Machine-learning estimates, not calculations

With ML-estimated r2SCAN+rVV10, we obtain for a Fd-3m YPt2(100)/Pnma MoO3(100) stack (remark: this method failed a lab check: work of separation) a work of separation of 3.2 J/m^2.
With ML-estimated r2SCAN+rVV10, we obtain for a P-3m1 La2O2Se(0001)/P6_3mc PbI2(0001) [4H polytype] stack a work of separation of 0.2 J/m^2.
With ML-estimated r2SCAN+rVV10, we obtain for I4/mmm Pt2Si(112) on I4/mcm Mo2B(001) a work of separation of 4.3 J/m^2.
With ML-estimated r2SCAN+rVV10, we obtain for a P4/nmm InBi(102)/Fm-3m Cu(111) stack a work of separation of 1.5 J/m^2.
With ML-estimated r2SCAN+rVV10, we obtain for a P-4m2 AlGaAs2(100) [zincblende (110)]/Pnma CaSnO3(001) stack a work of separation of 2 J/m^2.
With ML-estimated r2SCAN+rVV10, we obtain for a Pm-3m LaB6(111)/Pnnm FeAs2(010) stack (remark: this method failed a lab check: work of separation) a work of separation of 1.5 J/m^2.
With ML-estimated r2SCAN+rVV10, we obtain for a P6/mmm ThIr5(11-21)/P6_3/mmc Na3Sb(0001) stack (remark: this method failed a lab check: work of separation) a work of separation of 1.7 J/m^2.
Calculations on an I-42d CdSiAs2(110)/I-42d ZnGeAs2(110) stack with ML-estimated r2SCAN+rVV10 yield a work of separation of 1.5 J/m^2.
Calculations on a P6/mmm YbSi2(11-20)/Pm-3n Mo3Ge(100) stack with ML-estimated r2SCAN+rVV10 yield a work of separation of 3 J/m^2.
With ML-estimated r2SCAN+rVV10, we obtain for a Pa-3 CuS2(100)/Fm-3m Mg2Sn(111) stack (remark: this method failed a lab check: work of separation) a work of separation of 1 J/m^2.
Calculations on an Im-3m Cr(110)/C2/m Nb2Se(100) stack with ML-estimated r2SCAN+rVV10 yield a work of separation of 2.9 J/m^2.
Calculations on a P6_3/mmc Mg(10-10)/Pna2_1 ZnCl2(010) stack with ML-estimated r2SCAN+rVV10 (remark: this method failed a lab check: work of separation) yield a work of separation of 0.8 J/m^2.